crystal; space group; case; theory; defect formation enthalpy ΔH_f [eV]
Ca3Fe2W2O12; Pm, no. 6; V_Fe⁰, μ_Fe at the Fe-rich limit; ML-r2SCAN+U; 7.16